{"compound": "trigonal BiScP2O8(10-13) slab", "space_group": "P-3m1, no. 164", "method": "ML-r2SCAN meta-GGA", "ionisation energy [eV]": 7.12}
{"compound": "orthorhombic SrCa2O3(130) slab", "space_group": "Cmcm, no. 63", "method": "ML-r2SCAN meta-GGA", "ionisation energy [eV]": 3.72}
{"compound": "rhombohedral magnesium hydroxychloride (Mg(OH)Cl)", "space_group": "R-3m, no. 166", "system": "(22-43) face", "method": "ML-r2SCAN meta-GGA", "ionisation energy [eV]": 7.14}
{"compound": "K3InP2", "space_group": "P3121", "system": "(0001) surface", "method": "ML-r2SCAN meta-GGA", "ionisation energy [eV]": 2.34}
{"compound": "cubic Sc3BiO6(111) slab", "space_group": "Ia-3, no. 206", "method": "ML-r2SCAN meta-GGA", "ionisation energy [eV]": 5.15}
{"compound": "ZnSiSe3", "space_group": "C2/c", "system": "(010) surface", "method": "ML-r²SCAN+rVV10", "ionisation energy [eV]": 5.91}
{"compound": "orthorhombic GaBa2LiSe4(010) slab", "space_group": "Pmn21, no. 31", "method": "ML-r2SCAN meta-GGA", "ionisation energy [eV]": 5.12}
{"compound": "rhombohedral ScAuS2(0001) slab", "space_group": "R3m, no. 160", "method": "ML-r²SCAN+rVV10", "ionisation energy [eV]": 5.65}
{"compound": "SrTe", "space_group": "F-43m", "system": "(110) surface", "method": "ML-r2SCAN meta-GGA", "ionisation energy [eV]": 5.17}
{"compound": "rhombohedral Bi2NaSbO6(01-12) slab", "space_group": "R3, no. 146", "method": "ML-r2SCAN meta-GGA", "ionisation energy [eV]": 5.44}
{"compound": "LaGaWO6", "space_group": "Pna21", "system": "(110) surface", "method": "ML-r²SCAN+U", "ionisation energy [eV]": 6.60}
{"compound": "tetragonal CdCr4PuSi12O39(001) slab", "space_group": "P4/nmm, no. 129", "method": "ML-r2SCAN meta-GGA", "ionisation energy [eV]": 7.28}
{"compound": "trigonal NbBiBr6(0001) slab", "space_group": "P312, no. 149", "method": "ML-r²SCAN+rVV10", "ionisation energy [eV]": 5.49}
{"compound": "rhombohedral Ni5Mg3O8(0001) slab", "space_group": "R-3m, no. 166", "method": "ML-r²SCAN+U+rVV10", "ionisation energy [eV]": 4.86}
{"compound": "monoclinic TiNa2O3(11-3) slab", "space_group": "C2/c, no. 15", "method": "ML-r2SCAN meta-GGA", "ionisation energy [eV]": 5.34}
{"compound": "monoclinic Sr3Li4Ge2N6(010) slab", "space_group": "C2/m, no. 12", "method": "ML-r²SCAN+rVV10", "ionisation energy [eV]": 2.85}
{"compound": "MgSb2", "space_group": "P43212", "system": "(101) surface", "method": "ML-r²SCAN+rVV10", "ionisation energy [eV]": 4.72}
{"compound": "orthorhombic TiMgCu2O4(110) slab", "space_group": "Pmn21, no. 31", "method": "ML-r2SCAN meta-GGA", "ionisation energy [eV]": 4.59}
{"compound": "trigonal In2Mg2Se5(0001) slab", "space_group": "P-3m1, no. 164", "method": "ML-r²SCAN+rVV10", "ionisation energy [eV]": 5.46}
{"compound": "CdZn3S4", "space_group": "R3m", "system": "(11-20) surface", "method": "ML-r²SCAN+rVV10", "ionisation energy [eV]": 6.26}
{"compound": "monoclinic Mg2Al2O7(11-1) slab", "space_group": "C2/c, no. 15", "method": "ML-r2SCAN meta-GGA", "ionisation energy [eV]": 6.24}
{"compound": "orthorhombic Ti2GeO5(001) slab", "space_group": "Pbca, no. 61", "method": "ML-r²SCAN+rVV10", "ionisation energy [eV]": 6.01}
{"compound": "monoclinic RbCO2F(101) slab", "space_group": "P21/m, no. 11", "method": "ML-r2SCAN meta-GGA", "ionisation energy [eV]": 6.29}
{"compound": "GaTa3N6", "space_group": "I41/amd", "system": "(110) surface", "method": "ML-r2SCAN meta-GGA", "ionisation energy [eV]": 5.52}